Estimates, from a fitted model

# ML-estimated Debye characteristic temperature [K]; ML-estimated formation enthalpy [eV atom⁻¹]; ML-estimated thermal conductivity [W/(m K)]; ML-estimated rigidity modulus [GPa]
ZnCdAsF | 248, -1.12, 1.95, 24
PdFeSb | 237, -0.28, 11.0, 32
Pt0.9Ti0.1Se2 | 209, -0.43, 3.09, 28
Sc0.9Pt0.1AgGe | 328, -0.60, 3.00, 54
Ni2Co | 463, -0.03, 139, 80
FeGa5Co | 369, -0.24, 6.7, 63
Nd0.6Ca0.4 | 171, -0.07, 13.9, 12
MnCr1.9In0.1O4 | 547, -2.32, 7.3, 70
Ir0.58Rh0.36S0.04Se1.96 | 239, -0.44, 3.26, 45
Hf0.95Se0.05 | 231, -0.22, 15.0, 54
Al2Cr | 521, -0.16, 13.1, 64
Ge3SbP2 | 273, -0.07, 6.7, 28
La2Tl | 161, -0.42, 3.69, 20
Sn0.85Sb0.15 | 184, -0.03, 24.6, 19
TiIr0.0591B1.9109 | 1078, -1.05, 76, 250
PrNiBrN | 241, -1.28, 3.53, 31
CeAg0.376Te2Cu0.024 | 187, -1.34, 0.78, 23
PtRb2 | 128, -0.10, 1.21, 8
Lu5Cr4Ni | 219, -0.07, 2.81, 29
Lu0.55Sc0.45MnSi | 381, -0.64, 3.82, 68
YbAs12Ir4 | 306, -0.55, 4.29, 68
BaSbI | 164, -1.43, 3.15, 15
Ag2MnSb2 (space group I4/mmm, #139) | 163, -0.05, 8.6, 16
Cs1.4Rb0.6 (space group Im-3m) | 44.1, -0.06, 20.7, 0.8
ZnRh3N | 348, -0.14, 17.8, 80
C0.58Ni0.252Rh0.108Se2 | 178, 0.01, 2.85, 11
Si0.66Sn0.34 | 385, 0.04, 36.1, 46
TbAl10Pt2 | 397, -0.57, 21.3, 62
Tl6Zr3Ho2S12 | 210, -1.41, 0.83, 24
Y2Zr2B4Os3Rh6 | 364, -0.68, 10.7, 90
Cr2CeGe20 | 319, -0.09, 6.1, 52
BaSb2Pd2 | 221, -0.84, 25.4, 27